Estimates for ideal, clean interfaces

| Compound | Method | Remark | Ideal work of separation (W_sep) [J m-2] |
|---|---|---|---|
| P63/mmc Ru(10-10) on Pnnm In4Se3(100) | ML-r²SCAN+rVV10 | this method failed a lab check: work of separation | 2.67 |
| Fm-3m Au(100) on I4/mcm CuAl2(101) | ML-r²SCAN+rVV10 | - | 2.91 |
| V₃Si(100)/Nb₃S₄(11-20) | ML-r²SCAN+rVV10 | - | 2.22 |
| NbRu(101)/Ti₉Se₂(010) | ML-r²SCAN+rVV10 | - | 3.25 |
| ZrNi₃(0001)/Cu₂HgSiTe₄(110) | ML-r²SCAN+rVV10 | this method failed a lab check: work of separation | 2.24 |
| P4132 Ta3Al2C(110) on P213 OsSi(110) | ML-r²SCAN+rVV10 | this method failed a lab check: work of separation | 4.72 |
| Fm-3m Ir2P(100) on P-6m2 MoP(0001) | ML-r²SCAN+rVV10 | - | 6.49 |
| TiRu(111)/SrCaSn(001) | ML-r²SCAN+rVV10 | this method failed a lab check: work of separation | 2.24 |
| YSF(0001)/RbSmO₂(10-14) | ML-r²SCAN+rVV10 | - | 1.13 |
| Sr₃SiO(010)/K₂SnCl₆(100) | ML-r²SCAN+rVV10 | - | 1.67 |
| Ir(110)/Cu(100) | ML-r²SCAN+rVV10 | - | 4.16 |
| Mo₂C(010)/SrAg₅(11-21) | ML-r²SCAN+rVV10 | - | 2.6 |
| Zr₅Ge₃(10-10)/SiSe₂(010) | ML-r²SCAN+rVV10 | this method failed a lab check: work of separation | 2.16 |
| PdGa(100)/TiAl(101) | ML-r²SCAN+rVV10 | - | 3.09 |
| Ta₂N(0001)/Mo(110) | ML-r²SCAN+rVV10 | - | 6.26 |
| PdCoO₂(01-12)/Pb₂OClF(001) | ML-r²SCAN+rVV10 | this method failed a lab check: work of separation | 0.94 |